Throughout this document, values are a machine-learned model's estimates of what the named functional would produce, not calculations or measurements. Some random noise has been added.

If you need the binding energy (positive if they attract) (between neutral defects) for Zr substituting for Ge neighboring Hf substituting for Si (Zr_{Ge}–Hf_{Si}) in zinc-blende Si0.5Ge0.5 (F-43m, long-range-ordered alloy), ML-estimated DFT-HSE06 gives 2.0 eV.
ML-estimated DFT-HSE06 vacancy-dopant cluster binding energy (amount by which the neutral cluster lies below all its isolated neutral parts) for a cluster of three Mg and one Sb substituted next to a vacancy in elemental silicon-I: about 6.6 eV.
Within ML-estimated DFT-HSE06, the neutral-interstitial binding energy for the Cr_i defect held at a cluster of three Se substituted next to a vacancy in silicon-I comes to about 0.7 eV.
ML-estimated DFT-HSE06 capture energy (drop in energy on adding one neutral interstitial to the neutral cluster) for Ag at an interstitial site attached to a monovacancy with three Se substituted in its first shell in diamond cubic silicon (Fd-3m, cubic): 2.6 eV.
The ML-estimated DFT-HSE06 binding energy of the complex (positive = bound) for neutral pair from neutral constituents for the complex formed by hydrogen incorporated on the germanium sublattice and zirconium incorporated on the germanium sublattice in zinc-blende Si₀.₅Ge₀.₅ (compositionally ordered alloy) is 2.3 eV.
In ML-estimated DFT-HSE06, the E_bind for neutral defects (energy cost of separating the pair) associated with the oxygen interstitial next to iron on the germanium site in zinc-blende Si0.5Ge0.5 (ordered arrangement of the alloy atoms) is 0.3 eV.
The ML-estimated DFT-HSE06 trap binding energy (last interstitial only, all species neutral, positive if trapped) for interstitial B trapped by a complex of one vacancy and three S on adjoining lattice sites in silicon is about 1.2 eV.
For a Pt substitutional on Ge adjacent to the C interstitial in zinc-blende Si₀.₅Ge₀.₅ (an ordered alloy), the ML-estimated DFT-HSE06 E_b (positive means attraction) for neutral defects is 1.03 eV.
Within ML-estimated DFT-HSE06, the pairing energy for neutral pair from neutral constituents (isolated defects minus complex) for a Sn_{Ge}-La_{Ge} pair in α-Ge comes to 0.4 eV.
Result for the Hf_{i}-Pd_{Si} complex in diamond cubic silicon (#227), ML-estimated DFT-HSE06 level, binding energy (positive if they attract) (between neutral defects): 1.71 eV.
The value we adopt for the ML-estimated DFT-HSE06 pair binding energy for neutral defects (positive = bound) of a N–Au defect pair (N(Si)–Au(Ge)) in zinc-blende Si0.5Ge0.5 (an ordered alloy) is 1.3 eV.
The ML-estimated DFT-HSE06 binding energy of the complex for neutral pair from neutral constituents (energy released on pairing) for the Fe-Ta pair (Feᵢ–Ta_Si) in zinc-blende Si₀.₅Ge₀.₅ (modeled as an ordered alloy) is 2.1 eV.
